Neural-network predictions for known or invented materials (not first-principles results)

HfAuPt2 [Amm2] / ML-DFT (r2SCAN) / average interband ε₂ between 800 and 2500 nm 16.5
W6Co6C [Fd-3m] / ML-DFT (r2SCAN) / average interband ε₂ between 800 and 2500 nm 63.3
Y8TlInAu8 [Pmm2] / ML-DFT (r2SCAN) / average interband ε₂ between 800 and 2500 nm 35.8
tetragonal SrCu₂Zn₄ [I4/mmm, #139] / ML-DFT (r2SCAN) / average interband ε₂ between 800 and 2500 nm 37.0
SCu5Au6 [Immm] / ML-DFT (r2SCAN) / average interband ε₂ between 800 and 2500 nm 45.9
orthorhombic Mg₄Zn₁₅In₅Au₂₄ [Amm2, #38] / ML-DFT (r2SCAN) / average interband ε₂ between 800 and 2500 nm 60.7
hexagonal Pd₁₂MgAl₃ [P6₃/mmc, #194] / ML-DFT (r2SCAN) / average interband ε₂ between 800 and 2500 nm 37.4
TiNb14Pt [Cmmm] / ML-DFT (r2SCAN) / average interband ε₂ between 800 and 2500 nm 55.5
Sr2ScPt4Zn3 [Fm-3m] / ML-DFT (r2SCAN) / average interband ε₂ between 800 and 2500 nm 34.1
hexagonal CaY₂F₆ [P6/mmm, #191] / ML-DFT (r2SCAN) / average interband ε₂ between 800 and 2500 nm 0.1
BaCuMg2Se4 [Cmcm] / ML-DFT (r2SCAN) / average interband ε₂ between 800 and 2500 nm 6.0
orthorhombic CaLaRhGa [Amm2, #38] / ML-DFT (r2SCAN) / average interband ε₂ between 800 and 2500 nm 37.1
Zr3Sc3VN4 [R3m] / ML-DFT (r2SCAN) / average interband ε₂ between 800 and 2500 nm 29.4
trigonal BaLaPt₂Sb₂ [P-3m1, #164] / ML-r2SCAN+rVV10 / average interband ε₂ between 800 and 2500 nm 18.5
rhombohedral Mn₃Co₂ [R-3m, #166] / ML-DFT (r2SCAN) / average interband ε₂ between 800 and 2500 nm 40.9
rhombohedral Au₂Ni₉H₆ [R-3c, #167] / ML-DFT (r2SCAN) / average interband ε₂ between 800 and 2500 nm 39.5